ScCa₄N₆ (Cmcm, No. 63) was studied in ML-r²SCAN, where its elastic constant C11 equals 173 GPa.

Within ML-r²SCAN+rVV10, C₁₀H₁₇NO₃ (P2₁, No. 4) is found to have an elastic constant C11 of 22 GPa.

CaGeV₂O₈ (C2/m, No. 12) was studied in ML-r²SCAN, where its elastic constant C11 equals 136 GPa.

Within ML-r²SCAN, Pd₄PtSb₅ (P4/mmm, No. 123) is found to have an elastic constant C11 of 157 GPa.

Within ML-r²SCAN+rVV10, Cd5Al4S11 (C2) is found to have an elastic constant C11 of 72 GPa.

YPdAl2 (Cmcm) was studied in ML-r²SCAN, where its elastic constant C11 equals 173 GPa.

Y₅HfAs₆ (P-42m, No. 111) was studied in ML-r²SCAN, where its elastic constant C11 equals 176 GPa.

La₂Er₃Mg (Cmmm, No. 65) was studied in ML-r²SCAN, where its elastic constant C11 equals 66 GPa.